Estimates, from a fitted model

ML-estimated elastic constant C12 [GPa]:
LuV3Pb, 66
Ti0.98Cl0.02, 80
Yb0.6Co0.4, 23
Tb2Zr2S7, 54
KRbBr2, 6.0
GeP2Mo5, 170
Co0.55Ru0.45, 180
In0.6Pd1.4, 130